Crystal, Symmetry, Case, Functional, Surface energy [J/m2]
Na2Cu2US4, C2/m, (111) surface, ML-r²SCAN, 0.4
Y3Zr2TlSnAs, P-6m2, (10-10) surface, ML-r²SCAN, 1.2
strontium lanthanum cobalt nitride (SrLaCo2N2), P4_2/nnm, (100) surface plane, ML-r²SCAN, 1.3
potassium tin antimonide (KSnSb), Pnma, (001) surface plane, ML-r²SCAN, 0.2